Compound & Space group & Theory & Remark & Result \\
\hline
ordered Zr$_{0.5}$Ti$_{0.5}$Zn$_2$ & No. 10 & ML-r2SCAN & - & real part ε$_1$ of the complex permittivity for 633 nm light 0 \\
Rb$_2$In$_2$Sb$_2$O & No. 12 & ML-r2SCAN+rVV10 & - & hole DOS mass m$_{dh}$ 1.7 mₑ \\
La$_2$Cu$_3$SbGe$_4$ & No. 115 & ML-r2SCAN & - & interband contribution to ε$_2$ at 0.75 eV 49 \\
SrPd$_2$Sb & No. 59 & ML-r2SCAN+rVV10 & - & ratio of absorption cross-section to particle volume for a small sphere suspended in water at wavelengths of 700 to 1350 nm 6.1 μm²/μm³ \\
amorphous Co71Si22Al7 oxide & - & ML-r2SCAN with HSE06's shift & a learned potential made the glass; this method failed a lab check & refractive index n at λ = 633 nm 1.89 \\
YPdZnSn$_2$ & No. 31 & ML-r2SCAN & - & interband contribution to ε$_2$ at 0.5 eV 48 \\
Ti$_5$AsAl$_2$ & No. 139 & ML-r2SCAN & - & interband contribution to ε$_2$ at 1 eV 37 \\
Ti(0001) on MgGa2O4(001) (spinel structure) & - & ML-r2SCAN+rVV10 & this method failed a lab check & equilibrium contact angle 86 deg \\